Predictions of a model fitted to DFT (not simulated directly):

[ML-DFT-r2SCAN] SrCoSi3H5 [P3m1], at 300 K: isotopically pure lattice thermal conductivity = 6.2 W m⁻¹ K⁻¹